Surrogate-model predictions

Q: What does ML-r2SCAN+rVV10 give for Pm-3m Cu3Au(100) on P63/mcm Zr5Al3C(10-10)?
A: The work of separation per unit area is 3.61 J m⁻².

Task: estimate the ML-r2SCAN+rVV10 result for a TaN(10-10) [P-62m]/PrN(100) [Fm-3m] junction (remark: this method failed a lab check: work of separation).
Answer: work of separation per unit area 2.47 J m⁻²

Task: estimate the ML-r2SCAN+rVV10 result for a BaSnO3(100) [Pm-3m]/Ba3MgNb2O9(01-11) [P-3m1] junction.
Answer: work of separation per unit area 2.88 J m⁻²

Q: What does ML-r2SCAN+rVV10 give for a Hf3AlN(010) [Cmcm]/LaCuO3(11-20) [R-3c] junction?
A: The work of separation per unit area is 6.54 J m⁻².

Q: What does ML-r2SCAN+rVV10 give for a NaNO3(11-20) [R-3c]/MoS2(0001) [R3m] junction?
A: The work of separation per unit area is 0.21 J m⁻².

Q: What does ML-r2SCAN+rVV10 give for a Hf3Al3C5(0001) [P63/mmc]/Ag3AsSe3(11-20) [R3c] junction (remark: this method failed a lab check: work of separation)?
A: The work of separation per unit area is 1.9 J m⁻².

Q: What does ML-r2SCAN+rVV10 give for a HoHg(111) [Pm-3m]/LaB6(111) [Pm-3m] junction?
A: The work of separation per unit area is 2.06 J m⁻².

Task: estimate the ML-r2SCAN+rVV10 result for a ZrSi2(021) [Cmcm]/YB2(11-20) [P6/mmm] junction.
Answer: work of separation per unit area 2.66 J m⁻²

Q: What does ML-r2SCAN+rVV10 give for a TmIn3(110) [Pm-3m]/ScPt(110) [Pm-3m] junction?
A: The work of separation per unit area is 2.3 J m⁻².

Q: What does ML-r2SCAN+rVV10 give for a SnO(001) [P4/nmm]/CsF(100) [Fm-3m] junction?
A: The work of separation per unit area is 0.16 J m⁻².

Task: estimate the ML-r2SCAN+rVV10 result for a Ba2ZrO4(001) [I4/mmm]/LiF(100) [Fm-3m] junction.
Answer: work of separation per unit area 0.48 J m⁻²

Task: estimate the ML-r2SCAN+rVV10 result for a PtIn2(111) [Fm-3m]/RbHoS2(0001) [R-3m] junction (remark: this method failed a lab check: work of separation).
Answer: work of separation per unit area 0.33 J m⁻²